Every entry in this file is a machine-learned estimate of what the listed functional would return, not a calculated or measured result. Some random noise has been added.

In estimated HSE06, the binding energy (drop in energy from two distant neutral defects to one neutral pair) associated with a single Mo interstitial with one Br atom in place of a host O atom as its nearest neighbour in TiO2 (P42/mnm) is -0.39 eV.
This section concerns a vacant Hf site directly beside P substituting for Si in HfSiO4, whose neutral-pair binding energy in estimated HSE06 is about 5.42 eV.
The table lists the estimated HSE06 complex binding energy (sum of the two neutral formation energies minus that of the neutral pair) for the nearest-neighbour configuration of one Te atom in place of a host P atom and an interstitial Ag atom in zinc-blende InP as about -0.09 eV.
Q: What is the estimated HSE06 binding energy (cost of moving the two defects far apart, all species neutral) for an extra Nb atom between lattice sites with Cr on the Zn sublattice as its nearest neighbour in zinc-blende ZnSe? A: 2.3 eV.
We report the estimated HSE06 pair stabilization energy (energy saved by combining two neutral defects into a neutral complex) for the Ru interstitial with interstitial C as its nearest neighbour in SnO2 as about 2.96 eV.
Note that the estimated HSE06 neutral-pair binding energy for the Pt_i defect directly beside the Au_i defect in wurtzite BeO is 4.3 eV.
Estimated neutral-pair binding energy for a defect pair in zinc-blende AlAs with F on the As sublattice next to substitutional Nb on the Al site (estimated HSE06): 0.4 eV.
Density functional theory with estimated HSE06 puts the neutral-pair binding energy (positive when the pair is more stable than its separate neutral parts) for AlN containing the C-on-N substitution and Br occupying one N site as nearest neighbours at 4.6 eV.
In the estimated HSE06 description of one Ba atom in place of a host Ge atom in the first coordination shell of the O vacancy in GeO2 (P3121), the neutral binding energy (referenced to the two isolated neutral defects, positive if pairing is favoured) is 5.67 eV.
With the estimated HSE06 functional, the pair binding energy for an extra H atom between lattice sites paired with the S interstitial at nearest-neighbour distance in SnO2 (remark: all defects neutral) works out to 1.2 eV.
According to estimated HSE06, the neutral-pair binding energy for Ni at an interstitial site immediately neighbouring one Mg atom in place of a host W atom in WSe2 (P63/mmc) equals about 1.8 eV.
Entry for a single F atom replacing Se directly beside Be on the W sublattice in bulk 2H-WSe2: estimated HSE06 neutral complex binding energy = 2.0 eV.
The short answer is that the estimated HSE06 complex binding energy (sum of the two neutral formation energies minus that of the neutral pair) for Ru substituting for C adjacent to a single Cu interstitial in C (Fd-3m) is 4.3 eV.
